Q: What does ML-DFT-r2SCAN give for titanium niobium oxide (TiNbO4) in Cmmm?
A: The SOC-corrected formation energy is -3.07 eV per atom.